Properties predicted by machine learning for real and hypothetical materials (not simulated directly).

tetragonal CuAlS₂(110) deposited on tetragonal AlInAs₂(001) [zincblende (100)]
functional: ML-r²SCAN+rVV10 with HSE06 band edges
valence offset (film less substrate): -0.8 eV

cubic InP(111)A deposited on tetragonal YVO₄(110), lattice match 2
functional: ML-r²SCAN+rVV10 with HSE06 band edges
valence offset (film less substrate): 3.6 eV

rhombohedral BaSiF₆(10-10) deposited on orthorhombic LiC(011)
functional: ML-r²SCAN+rVV10 with HSE06 band edges
valence offset (film less substrate): -4.0 eV

monoclinic SrNb₂O₆(101) deposited on rhombohedral InSe(0001)
functional: ML-r²SCAN+rVV10 with HSE06 band edges
valence offset (film less substrate): -2.2 eV

cubic MgAl₂O₄(100) deposited on trigonal MgO₂H₂(0001)
functional: ML-r²SCAN+rVV10 with HSE06 band edges
valence offset (film less substrate): -0.7 eV

P-42m AgIn5Se8(001) on C2/c CaAl4O7(110), fit 2
functional: ML-r²SCAN+rVV10 with HSE06 band edges
valence offset (film less substrate): 1.3 eV

SiO₂(101) [P4₃2₁2] deposited on tetragonal Ba₂TiSi₂O₈(110), lattice match 2
functional: ML-r²SCAN+rVV10 with HSE06 band edges
valence offset (film less substrate): -0.8 eV

Pm-3m BaSnO3(110) on I-42d CuGaS2(110)
functional: ML-r²SCAN+rVV10 with HSE06 band edges
valence offset (film less substrate): -2.4 eV

Fm-3m KH(110) on Fm-3m MgO(100), fit 2
functional: ML-r²SCAN+rVV10 with HSE06 band edges
valence offset (film less substrate): 0.7 eV

P42/mnm MgF2(101) on I-42m Zr3GeO8(001)
functional: ML-r²SCAN+rVV10 with HSE06 band edges
valence offset (film less substrate): -2.1 eV

cubic KMgF₃(100) deposited on cubic Si(111)
functional: ML-r²SCAN+rVV10 with HSE06 band edges
valence offset (film less substrate): -5.3 eV

cubic Mg₂GeO₄(111) deposited on orthorhombic Sb₂S₃(100)
functional: ML-r²SCAN+rVV10 with HSE06 band edges
valence offset (film less substrate): -2.7 eV